Learned estimates of DFT results for materials that may not exist:

| Crystal | Symmetry | Case | Functional | Remark | Result |
|---|---|---|---|---|---|
| BaRh2B2N | P-6m2 | - | ML-r²SCAN | - | predicted band gap 0.0 eV |
| CrB/Si(001) Schottky contact | - | - | ML-r²SCAN | - | interface energy per unit area 1.9 J/m² |
| NiGa2 | Im-3m | - | ML-r²SCAN | - | plasma frequency 7.1 eV |
| Sc3Al4Ga2B3O18 | P-1 | - | ML-r²SCAN | - | high-frequency dielectric constant ε_∞ 3.6 |
| amorphous Ta42Si35Mg23 oxide | - | - | an ML model of a learned potential | - | density 4.8 g/cc |
| a-TaGeSe (atomic ratio Ta:Ge:Se = 28:12:60) | - | - | ML-r2SCAN with HSE06's shift | a learned potential made the glass; this method failed a lab check | predicted optical gap E_opt from Tauc extrapolation 1.9 eV |
| Sr2MnWO6 | P2_1/c | substitutional Br impurity at the O site, at the chemical potential limit most favorable to the defect | ML-r2SCAN with HSE06 band edges | further charges may be stable | E_form (E_F at midgap) 2.0 eV |
| interface between Sc3Zr and amorphous ZrO2 | - | - | ML-r²SCAN | a learned potential made the glass | work of adhesion W_ad for rigid separation 4.9 J/m² |